These calculated values have been blurred a little, so none is exact

approximate HSE06 predicts that a vacancy–As defect pair (V_Ga–As_Ga) in cubic gallium monoarsenide (remark: As_Ga–v_Ga(+1) can rearrange into a lower defect; As_Ga–v_Ga can rearrange into a lower defect; v_Ga can rearrange into a lower defect) has a pair binding energy (As_Ga⁺² + V_Ga⁻¹ → (As_Ga-V_Ga)⁺¹, energy released on pairing) of 0.93 eV. approximate HSE06 gives a Nb–La defect pair (Nb_Hf–La_Hf) in monoclinic hafnium(IV) oxide (P2₁/c) a pair binding energy (La_Hf⁻¹ + Nb_Hf⁺¹ → (La_Hf-Nb_Hf)⁰, energy released on pairing) of 0.19 eV. approximate HSE06 gives F on O's site next to interstitial F in alpha-quartz SiO2 (P3221) (remark: the host may rearrange around F_O(0); F_i can rearrange into a lower defect) a pair binding energy (neutral defects, energy released on pairing) of 6.41 eV. approximate HSE06 gives a Mg–C defect pair (Mg_B–C_B) in h-boron nitride a pair binding energy (C_B⁺¹ + Mg_B⁰ → (C_B-Mg_B)⁺¹, energy released on pairing) of 1.28 eV. approximate HSE06 predicts that an O–Si defect pair (Oᵢ–Si_Al) in alpha-aluminum(III) oxide (R3̄c) has a pair binding energy (Fermi energy at mid-gap, energy released on pairing) of 0.74 eV. approximate HSE06 gives a Ti–Li defect pair (Ti_Al–Li_Al) in 2H-aluminium nitride a pair binding energy (Li_Al⁻² + Ti_Al⁺¹ → (Li_Al-Ti_Al)⁻¹, energy released on pairing) of 1.08 eV. approximate HSE06 predicts that N on Si's site next to interstitial H in diamond cubic Si (Fd-3m) has a pair binding energy (neutral defects, energy released on pairing) of 2.84 eV. approximate HSE06 predicts that S on C's site next to Si on C's site in C (Fd-3m) has a pair binding energy (S_C⁺² + Si_C⁰ → (S_C-Si_C)⁺², energy released on pairing) of -0.23 eV. approximate HSE06 gives Hf on Al's site next to a vacancy of La in rhombohedral LaAlO3 (R-3c) a pair binding energy (Hf_Al⁺¹ + V_La⁻³ → (Hf_Al-V_La)⁻², energy released on pairing) of 0.8 eV. approximate HSE06 gives a Zn–Li defect pair (Zn_Ga–Li_Ga) in beta-gallium sesquioxide (C2/m) a pair binding energy (Li_Ga⁺¹ + Zn_Ga⁻¹ → (Li_Ga-Zn_Ga)⁰, energy released on pairing) of 1.07 eV. approximate HSE06 gives a vacancy–N defect pair (V_O–N_O) in monoclinic zirconium(IV) oxide (P2₁/c) (remark: N_O–v_O(+6) may not be converged) a pair binding energy (N_O⁺⁴ + V_O⁺² → (N_O-V_O)⁺⁶, energy released on pairing) of -0.49 eV. approximate HSE06 gives a H–P defect pair (Hᵢ–P_Ge) in zinc blende Si₀.₅Ge₀.₅ (F4̄3m) (ordered alloy) a pair binding energy (P_Ge⁺¹ + Hᵢ⁻¹ → (P_Ge-Hᵢ)⁰, energy released on pairing) of 0.98 eV.